Bi (I4_1/amd, No. 141), Pd as a dilute alloying solute; ML-r²SCAN; impurity solution energy relative to its pure element 0.09 eV
glassy ZrO2-Y2O3 (molar ratio 95.8:4.2); ML-r²SCAN+rVV10 (remark: a learned potential made the glass); elastic modulus 139 GPa
Li4Al (I4/m); ML-PBEsol; G 11.5 GPa
LiCaP (Pnma), interstitial Ca; ML-HSE06 (remark: further charges may be stable); charge-state transition level (0/+1) referenced to the VBM 1.72 eV